Zr-Fe-Rh compound Zr4FeRh (I422, #97), (111) surface / ML-r²SCAN / WF: 3.67 eV